{"compound": "Eu(TeO3)Br", "space_group": "Pnma", "method": "ML-DFT-r2SCAN", "mh [m₀]": 6}
{"compound": "LiBaCoH6", "space_group": "F-43m", "method": "ML-DFT-r2SCAN", "mh [m₀]": 39}
{"compound": "Zn2SnSiP4", "space_group": "I-4", "method": "ML-DFT-r2SCAN", "mh [m₀]": 0.5}
{"compound": "Ba3Pt6O9N4", "space_group": "P3", "method": "ML-DFT-r2SCAN", "mh [m₀]": 5}